Surrogate-model predictions

- iron(100)/Al₅C₃N(0001): ML-predicted r2SCAN+rVV10 (remark: this method failed a lab check: work of separation) work of separation W_sep 2.65 J/m^2